Properties predicted by machine learning for possibly hypothetical materials.

ML-r2SCAN+rVV10 predicts that ZrSi2(010) with a ZrC(100) overlayer has a contact potential Vc of 0.08 eV. ML-r2SCAN+rVV10 predicts that SrSe2F (space group Pm) has an elastic tensor component C12 of 24 GPa. ML-r2SCAN gives Np2AuGa6Si4 (space group R-3m) a degree of spin polarization of the current of -21 %. ML-r2SCAN gives BaZnSb2O5 (space group C2/c) (at a temperature of 300 K) a median phonon lifetime (heat-carrying modes) of 6.5 ps. ML-r2SCAN+U predicts that CaLaGaO4 (space group Pnma) has an ωLO,max at Γ of 705 1/cm. ML-r2SCAN gives Er5GeS5 (space group C2/m) a spectral reflectance R(λ) at 633 nm of 22.7 %. ML-r2SCAN shifted to the HSE06 gap predicts that Y7Mg16ScTl8O48 (space group P-1) has an optical constant n at 589 nm of 2.10. ML-r2SCAN predicts that Ce2(CN2)3 (cerium carbodiimide) (space group R-3c) has a widest phononic band gap of 789 1/cm. ML-r2SCAN gives ErRu2GeC (space group Cmcm) an elastic anisotropy index Aᵁ of 0.39. ML-r2SCAN gives Y3Pt4Al2 (space group C2/m) a position of the lowest plasmon resonance of 13.7 eV. ML-HSE06 + SOC gives the HgCdS (18.75% Hg)–HgMgTe (56.25% Hg) heterointerface (substrate: CdTe(001)) an estimated band gap Eg of Hg0.1875Cd0.8125S of 0.72 eV. ML-r2SCAN predicts that Sr5Au2In (space group I4/mcm) has a volume per atom of 35.2 Å³/atom. ML-r2SCAN+rVV10 predicts that BaSrAuTe3 (space group Cmcm) has an interband contribution to ε2 at 3 eV of 2.69. ML-r2SCAN + SOC predicts that Cs3BiBr6 (cesium hexabromobismuthate(III)) (space group C2/c) has a spin splitting of the valence band of 0.00 meV. ML-r2SCAN+rVV10 gives Zn2GeO4 (zinc germanate) (space group Fddd) a vibrational free energy F_vib at T = 600 K of -55 meV atom⁻¹. ML-r2SCAN+rVV10 shifted to the HSE06 gap predicts that C9H16O5As2 (space group C2/c) has a n∞ of 1.67.